Estimates, from a fitted model

Columns: ML-estimated volume per atom [Å³]; ML-estimated bulk modulus [GPa]; ML-estimated Debye temperature Θ_D [K]; ML-estimated thermal conductivity κ [W/(m K)]; ML-estimated heat of formation [eV atom⁻¹]
SnI7N9 = 29 11.3 126 1.24 0.29
Cc Mo(IO)2 = 26 21.7 170 1.64 -1.18
Zn2Se4O11 = 13.6 40.9 293 1.93 -1.07
C2/c Li4MoC3O11 = 11.0 37.8 413 2.22 -1.94
EuCd0.6Zn0.4GeTe4 = 32 29.6 162 0.72 -0.76
NaBeAsS3 = 21 26.3 267 1.47 -0.83
Mg2Cu2SiS6 = 18.8 71 353 1.36 -0.99
K4Li5HoSb4 = 28 24.2 229 1.36 -0.72